| Crystal | Space group | Case | Theory | Formation energy [eV] |
|---|---|---|---|---|
| Tl2GaAlTe4 | I-42m | neutral Te vacancy, Te-rich | ML-r2SCAN+rVV10 | 2.17 |
| MoNi13Pd2Al4 | P4/m | neutral Ni vacancy, Ni-rich | ML-DFT-r2SCAN | 1.32 |
| CoCuZnZr2 | P21/m, no. 11 | neutral Co vacancy, Co-rich conditions | ML-r2SCAN+rVV10 | 1.36 |
| Ni2STe2 | P63/mmc, no. 194 | neutral Te vacancy, Te-rich conditions | ML-r2SCAN+rVV10 | 1.28 |
| Al3B4O12Sc | R32, no. 155 | neutral O vacancy, O-rich conditions | ML-DFT-r2SCAN | 6.75 |
| Ni3S2Sn2 | R-3m, no. 166 | neutral S vacancy, S-rich conditions | ML-DFT-r2SCAN | 2.18 |
| BaCsFSe | P4/nmm, no. 129 | neutral Ba vacancy, Ba-rich conditions | ML-DFT-r2SCAN | 7.30 |
| S2W | P63/mmc, no. 194 | neutral W vacancy, W-rich conditions | ML-r2SCAN+rVV10 | 6.81 |
| CsSSe3 | P21/c, no. 14 | neutral Se vacancy, Se-rich conditions | ML-r2SCAN+rVV10 | 0.43 |
| GeLi2O2 | I-42d, no. 122 | neutral O vacancy, O-rich conditions | ML-DFT-r2SCAN | 4.92 |
| N4Th3Ti | Pm-3m, no. 221 | neutral N vacancy, N-rich conditions | ML-DFT-r2SCAN | 3.82 |
| ErTb2Y3 | C2/c, no. 15 | neutral Y vacancy, Y-rich conditions | ML-DFT-r2SCAN | 1.76 |
| BiDyS | P4/nmm, no. 129 | neutral S vacancy, S-rich conditions | ML-r2SCAN+rVV10 | 4.17 |
| F3Ti | C2/c, no. 15 | neutral F vacancy, F-rich conditions | ML-r2SCAN+U | 6.24 |
| Ca2AlVO5 | Ima2 | neutral O vacancy, O-rich | ML-DFT-r2SCAN | 5.97 |
| GaIrMnPt | I-4m2, no. 119 | neutral Ir vacancy, Ir-rich conditions | ML-DFT-r2SCAN | 1.21 |
| Sb2Sc3Se | C2/m, no. 12 | neutral Se vacancy, Se-rich conditions | ML-r2SCAN+rVV10 | 4.65 |
| OPr2S2 | P21/c, no. 14 | neutral O vacancy, O-rich conditions | ML-DFT-r2SCAN | 6.70 |
| FeF5 | I4/mcm | neutral F vacancy, F-rich | ML-DFT-r2SCAN | 1.44 |
| Ag5Ca6Sn | Immm, no. 71 | neutral Ag vacancy, Ag-rich conditions | ML-DFT-r2SCAN | 0.61 |
| Na2SnTe | Fm-3m, no. 225 | neutral Te vacancy, Te-rich conditions | ML-r2SCAN+rVV10 | 2.75 |
| B3Cr3Ga | Cmcm, no. 63 | neutral Ga vacancy, Ga-rich conditions | ML-DFT-r2SCAN | 1.16 |
| B4MgMn | Cmmm, no. 65 | neutral B vacancy, B-rich conditions | ML-DFT-r2SCAN | 2.25 |
| Ga2S3 | Pna21 | neutral Ga vacancy, Ga-rich | ML-DFT-r2SCAN | 3.99 |
| AgBaS3Sc | Pnma, no. 62 | neutral S vacancy, S-rich conditions | ML-r2SCAN+rVV10 | 2.35 |
| AlCTaZr | P63mc, no. 186 | neutral C vacancy, C-rich conditions | ML-DFT-r2SCAN | 3.28 |
| FePd6Te | P4/mmm, no. 123 | neutral Te vacancy, Te-rich conditions | ML-r2SCAN+rVV10 | 1.68 |
| At4CuLi3 | I-42m, no. 121 | neutral Li vacancy, Li-rich conditions | ML-r2SCAN+rVV10 | 2.21 |
| Cu2O3Si | Pnn2, no. 34 | neutral Cu vacancy, Cu-rich conditions | ML-DFT-r2SCAN | 0.05 |
| CFe2Y2 | R-3m, no. 166 | neutral Y vacancy, Y-rich conditions | ML-DFT-r2SCAN | 3.46 |
| PdPtSb2 | P-3m1, no. 164 | neutral Pd vacancy, Pd-rich conditions | ML-DFT-r2SCAN | 1.03 |
| As2B3PSi6 | Pna21, no. 33 | neutral B vacancy, B-rich conditions | ML-DFT-r2SCAN | 3.19 |